Neural-network predictions for materials that may not exist (not simulated directly)

[ML-r2SCAN+rVV10 with HSE06 band edges] D03 Fe3Si (111)/hexagonal BN (0001) interface (remark: this method failed a lab check): Schottky barrier Φ_n = 1.82 eV
[ML-DD-r2SCANH with spin-orbit coupling] Mg3Ga2Te6 in R3: predicted band gap E_g = 2.23 eV